Estimates, from a fitted model

# ML-estimated elastic constant c13 [gigapascals]; ML-estimated volume per atom [Å³]; ML-estimated Debye characteristic temperature [K]; ML-estimated bulk modulus [gigapascals]; ML-estimated energy of formation [eV per atom]
SrSc$_2$ (P6$_3$/mmc) 17.4 32.7 242 31.9 -0.01
C$_2$O$_3$ 10.1 12.28 275 12.9 -1.0
FeO$_{12}$Si$_3$TeY 71 12.94 515 111 -2.6
AgYF4 63 13.87 316 87 -3.3
Fe$_{2.4}$In$_{1.6}$ 45.2 16.15 285 85 0.00
TaPt$_{11}$ 218 15.24 241 275 -0.22
NaO$_{0.5}$N$_{0.5}$ 13.1 14.64 363 28.9 -0.9
OsSi$_2$ 127 13.99 492 222 -0.39
Sr$_3$CoF$_9$ 46.1 14.23 354 65 -3.6
LaCuBi$_3$ 47.0 27.7 152 59 -0.48
YNi$_2$Co$_2$C 113 12.59 381 169 -0.32
GaB$_3$N$_4$ 110 7.79 1082 268 -1.1
ErVSe$_4$ (I4$_1$/amd) 28.4 24.4 205 54 -1.2
Sr(AsO$_3$)$_2$ (P$\bar{3}$1m) 56 12.37 492 114 -2.1
F$_2$ 2.73 15.15 157 4.01 -0.22
CsNiMo2N2Cl9 7.4 25.7 164 13.8 -1.1
NdTeF 46.5 22.5 265 75 -2.9
Na$_{0.95}$Cs$_{0.05}$N$_3$ 17.5 15.01 315 18.8 0.06
TiH$_4$N$_2$O 21.2 9.03 429 27.7 -0.9